A fitted model's guesses (not simulated directly).

Rb8Li8TiPd3Se16 (Cm) | ML-r2SCAN+rVV10 shifted to the HSE06 gap | double refraction at long wavelengths: 0.33
Ga2MnS2Se2 (P1, No. 1) | ML-r²SCAN | width of the largest phonon bandgap: 24 cm-1
AlCuMo4S8 (F-43m, No. 216) | ML-r2SCAN and HSE06 | frequency of the most intense IR-active phonon: 380 cm-1
Rh3MoIr (Cmcm) | ML-r²SCAN | Poisson's ratio ν: 0.269
Ga2IrRuSr2 (P-4m2, No. 115) | ML-r²SCAN | ratio of bulk to shear moduli (K/G): 1.58
Ca2Ir3Zn (R-3m, No. 166) | ML-r²SCAN | elastic constant C33: 233 GPa
Ge2TaTi5 (I4/mmm, No. 139) | ML-r²SCAN | real relative permittivity (n² − k²) at 633 nm: 0.7
Al2Zr2O7 (C2/c), at 300 K | ML-r²SCAN | off-diagonal contribution to lattice thermal conductivity in percent: 6.8
FLu3O14Te5 (Cccm, No. 66) | ML-r²SCAN | universal anisotropy factor AU: 0.43
Cs2O3Pb (Fddd, No. 70), at 300 K | ML-r²SCAN | 4ph percentage of the scattering rate of heat-carrying modes: 18.6
AlMnRh4Ga2 (P4/mmm) | ML-r²SCAN | average volume per atom: 13.6 A^3/atom
BaNaNbO6Sn (F-43m, No. 216) | ML-r²SCAN | net magnetic moment μ: 0.000 Bohr magnetons per atom